Estimates, from a fitted model

Columns: ML-estimated fundamental gap [eV]; ML-estimated thermal conductivity [W/(m K)]; ML-estimated bulk modulus [gigapascals]
SbP2H18C6I0.1Cl2.9: 4.2 1.71 9.7
NaBi2SbS6: 1.1 0.64 33.6
Ba3Pr2B4O12: 5.4 1.84 85
LaNiClO: 2.0 3.07 68
Br4Hg3ISe2Tb: 2.3 0.275 20.7
TiZr2S6 (titanium zirconium sulfide): 1.1 4.35 39.6
Li3In7SnSe13 (lithium indium tin selenide): 1.9 1.44 30.4
CdIn8Se13 (cadmium indium selenide): 1.6 1.48 37.0
Pb0.85Sr0.15Se (lead strontium selenide): 0.61 0.87 51
KSn2P3: 1.4 3.08 34.7
Ag5AsS4: 1.5 0.258 40.4
Cd0.44Hg0.56Se (cadmium mercury selenide): 0.69 1.10 52
monoclinic Sr3BiS3Cl3 (No. 12): 2.0 0.72 39.5
Li2SiSe3: 3.2 2.29 33.3
Sr5Sm4Si4O22: 5.8 2.15 122
NdBiFe2O6 (neodymium bismuth iron oxide): 1.9 2.80 147
Rb2LiBiBr3.84I2.16: 2.3 0.276 14.5
ZnGaAsO: 1.6 5.5 88
Na2ZnGe2Se5.4O0.6: 2.5 0.82 26.6
Ba2CaPd1.5Mn1.5O6: 1.4 1.94 105
Li2Al2GeSe6: 2.8 2.01 31.2
Li0.35Na0.65AsSe2: 1.7 0.84 22.7
Al0.97In0.03P (aluminum indium phosphide): 2.5 31.5 88
MgC2S2N2: 4.7 3.91 23.9
Nb4.5Ta1.5VSb3O25: 3.2 2.10 93
Sn0.7Ge0.3S2: 2.7 2.49 20.7
BaTe0.95S0.05: 3.2 3.18 33.5
K2LiBiBr6 (potassium lithium bismuth bromide): 2.7 0.330 16.1
CsEr0.94Dy0.06CdSe3: 2.5 0.77 25.5
Al4SnC4 (aluminum tin carbide): 1.9 10.2 151
NaSi1.96Ge0.04P3: 1.9 6.9 53
BaCu2Ge0.4Sn0.6Se4: 1.6 0.68 45.2